Surrogate-model predictions

* Ta(110) on Ta-ended Ta2AlC(0001) (211 MAX structure): ML-r²SCAN+rVV10 (remark: this method has passed no lab check, and failed one on pairs that react) separation work 5.7 J m-2
* film of tetragonal indium(001) on cubic niobium(110): ML-r²SCAN+rVV10 ideal work of separation (W_sep) 2.6 J m-2
* film of tetragonal MnGa(001) on cubic platinum(100): ML-r²SCAN+rVV10 ideal work of separation (W_sep) 6.2 J m-2
* P63/mmc Co(10-10) on P-62m Pt2Ge(11-21): ML-r²SCAN+rVV10 ideal work of separation (W_sep) 3.2 J m-2
* Fm-3m HoTe(100) on R-3m CuAlO2(01-12): ML-r²SCAN+rVV10 (remark: this method failed a lab check: work of separation) ideal work of separation (W_sep) 1 J m-2
* P63/mmc MoS2(0001) on P21/c LaTaO4(001): ML-r²SCAN+rVV10 ideal work of separation (W_sep) 0.4 J m-2
* film of cubic Co2MnGa(110) on hexagonal palladium monotelluride (10-10): ML-r²SCAN+rVV10 ideal work of separation (W_sep) 2.3 J m-2
* film of tetragonal indium(110) on orthorhombic tungsten diphosphide (010): ML-r²SCAN+rVV10 ideal work of separation (W_sep) 1.3 J m-2
* P6/mmm TiB2(0001) on Fm-3m NaF(100): ML-r²SCAN+rVV10 (remark: this method failed a lab check: work of separation) ideal work of separation (W_sep) 0.5 J m-2
* film of tetragonal zirconium silicate (100) on rhombohedral Ba2NF(0001): ML-r²SCAN+rVV10 ideal work of separation (W_sep) 1.2 J m-2
* Sr(111) on Ni2B(112) (CuAl2 structure): ML-r²SCAN+rVV10 (remark: this method has passed no lab check, and failed one on pairs that react) separation work 2.6 J m-2
* Fm-3m Na2Te(110) on P42/nmc HfO2(100): ML-r²SCAN+rVV10 ideal work of separation (W_sep) 1 J m-2
* film of hexagonal rhodium monotelluride (10-10) on hexagonal NbAu2(10-11): ML-r²SCAN+rVV10 ideal work of separation (W_sep) 1.7 J m-2
* P213 CoSi(100) on P63/mmc BN(0001): ML-r²SCAN+rVV10 (remark: this method failed a lab check: work of separation) ideal work of separation (W_sep) 0.4 J m-2
* I4/mcm Mo2B(101) on Cmcm Nb2B3(010): ML-r²SCAN+rVV10 ideal work of separation (W_sep) 4.7 J m-2
* magnesium(0001) on a lead(II) oxide (001) (litharge type) substrate: ML-r²SCAN+rVV10 (remark: this method failed a lab check: a work of adhesion's change between two substrates) separation work 0.3 J m-2
* Pmmn Cu3Al(100) on I4/mcm Fe2B(211): ML-r²SCAN+rVV10 ideal work of separation (W_sep) 3.4 J m-2
* Zn(0001) on YPO4(100) (zircon structure): ML-r²SCAN+rVV10 (remark: this method failed a lab check: a work of adhesion's change between two substrates) separation work 0.5 J m-2
* film of tetragonal niobium arsenide (103) on hexagonal lithium nitride (10-10): ML-r²SCAN+rVV10 (remark: this method failed a lab check: work of separation) ideal work of separation (W_sep) 1.7 J m-2
* film of tetragonal Nb3B2(110) on hexagonal molybdenum phosphide (0001): ML-r²SCAN+rVV10 ideal work of separation (W_sep) 5.6 J m-2
* P-3m1 Ni2In3(0001) on Fd-3m SrPd2(111): ML-r²SCAN+rVV10 ideal work of separation (W_sep) 2.2 J m-2
* film of tetragonal calcium tungstate (101) on orthorhombic magnesium heptaboride (001): ML-r²SCAN+rVV10 ideal work of separation (W_sep) 1.1 J m-2
* Fm-3m Cu(110) on P4/mbm Hf3Si2(110): ML-r²SCAN+rVV10 ideal work of separation (W_sep) 4.1 J m-2
* Pbcn Mo2C(101) on Pnma Rb2ZnCl4(001): ML-r²SCAN+rVV10 (remark: this method failed a lab check: work of separation) ideal work of separation (W_sep) 0.8 J m-2